At the ML-r2SCAN+rVV10 level, amorphous Fe76B24 oxynitride with 58% N (remark: a learned potential made the glass) shows a ΔE_f of -0.92 eV/atom.
At the ML-r2SCAN with HSE06 band edges level, substitutional Te on the O site (TeO) in monoclinic WRb₂O₄ [C2/m] (remark: further charges may be stable) shows an E(0/−1) - E_VBM of 5.41 eV.
According to ML-r2SCAN+rVV10, amorphous Zr₁₉.₈B₈.₃La₇.₉O₆₄ (remark: a learned potential made the glass) has a density ρ of 5.18 g cm⁻³.
According to ML-r2SCAN+rVV10 with HSE06 band edges, the AgSbF₆(110) [Ia3̄]/La₂Hf₂O₇(110) [Fd3̄m] heterojunction has a VBM of the film relative to the substrate of -0.79 eV.